At the ML-DFT-HSE06 level, amorphous La53Si38Ti9 oxide (remark: a learned potential made the glass) shows an estimated gap with tail states of 5.11 eV.

At the ML-DFT-r2SCAN level, the hexagonal Al3Cu2Sr (30-31) surface [P6/mmm, hexagonal] shows a work function of 3.59 eV.

According to ML-DFT-r2SCAN, Hf in dilute solid solution in Nb has a heat of solution from its element of 0.28 eV.

According to ML-DFT-r2SCAN, the tetragonal NiMgC (100) surface [P4/mmm, tetragonal] has a work function of 3.82 eV.

At the ML-r2SCAN with HSE06 band edges level, In incorporated on the Mg sublattice (InMg) in orthorhombic MgSeO3 [Pnma, orthorhombic] (Δμ at the growth limit of lowest defect ΔHf) (remark: further charges may be stable) shows a formation energy with Fermi level in mid gap of 1.12 eV.

At the ML-DFT-r2SCAN level, a neutral Nb vacancy in Nb9Ni7Ge8 [Pm] (Nb-rich) shows a formation energy of 1.77 eV.

At the ML-DFT-r2SCAN level, the (101) surface of MgCaGe [Pnma] shows a surface energy of 0.86 J/m².

At the ML-DFT-r2SCAN level, orthorhombic ScMgYS4 [Imma, orthorhombic] shows a bulk modulus of 71 GPa.

According to ML-r2SCAN+U, the rhombohedral ZrPbO3 (01-15) surface [R3c, rhombohedral] has a surface energy of 1.17 J/m².

According to ML-DFT-r2SCAN, Y2V3Ru [R-3m] has an estimated band gap of 0.00 eV.

According to ML-HSE06 + SOC, In0.25Ga0.75Sb/In0.0625Al0.75Ga0.1875Sb on InP(001) (remark: this method failed a lab check) has a hole barrier from the first layer into the second of 0.41 eV.

According to ML-r2SCAN+rVV10, tetragonal In7Li3P8 [I-4m2, tetragonal] has an electron effective mass of 0.120 electron masses.

According to ML-r2SCAN+rVV10, monoclinic Al4IrAc3 [C2/m, monoclinic] has an estimated band gap of 0.00 eV.

According to ML-DFT-r2SCAN, amorphous Al73Ni27 oxide (remark: a learned potential made the glass) has a static dielectric constant of 9.4.

At the ML-r2SCAN+D3 level, amorphous Si30As11Se59 (remark: a learned potential made the glass) shows a formation energy of -0.31 eV/atom.

According to ML-r2SCAN with hybrid band edges, ML WS2 covered by a-Sc0.9Al0.1O1.5 (remark: a learned potential made the glass; this method failed a lab check) has an electron barrier of 2.38 eV.